Machine-learning estimates, not calculations

Calculations on interstitial H next to interstitial H in zinc-blende GaAs (F-43m) with ML-predicted HSE06 yield an E_bind (positive = bound) for Fermi energy at the conduction band edge of 1.01 eV.